CrCo4Cd (F-43m, cubic), (100) facet by ML-DFT-r2SCAN -> surface energy 1.9 J/m2
Ca5Si2N6 (P212121) by ML-DFT-r2SCAN -> mean electron effective mass 0.5 m_e